Approximate values: calculated results with some random noise added.

The approximate r2SCAN+rVV10 number for the ideal work of separation of AgMg(110) on NiGe(111) (MnP structure) is 2.3 J/m^2.
According to approximate r2SCAN+rVV10, the ideal work of separation for P4/mmm FePt(100) on P-4m2 HgCdTe2(100) [zincblende (110)] (remark: this method failed a lab check: work of separation) equals 2.29 J/m^2.
The approximate r2SCAN+rVV10 result for the ideal work of separation of Pnnm Pd2B(110) on P21/c ZrO2(11-1) (remark: this method failed a lab check: work of separation) is 0.59 J/m^2.
[approximate r2SCAN+rVV10] The ideal work of separation for an AlSb(110)/Cu₂MgSiS₄(010) junction is 0.80 J/m^2.
Note on a Ni(111)/NiO(100) junction (remark: this method failed a lab check: work of separation): ideal work of separation with approximate r2SCAN+rVV10 is 2.14 J/m^2.
The approximate r2SCAN+rVV10 functional places the ideal work of separation for a TiSb₂(101)/AgAuF₄(110) junction (remark: this method failed a lab check: work of separation) at 4.65 J/m^2.
Approximate r2SCAN+rVV10 | I4/mcm CuAl2(110) on Pnma MoGe2(100) | ideal work of separation | 2.58 J/m^2
For reference, the approximate r2SCAN+rVV10 ideal work of separation for a NbSe₃(001)/GeAsSe(001) junction (remark: this method failed a lab check: work of separation) is 0.56 J/m^2.
[approximate r2SCAN+rVV10] The ideal work of separation for P-421m BaSe3(100) on P63/mmc CaIn2P2(0001) is 1.05 J/m^2.
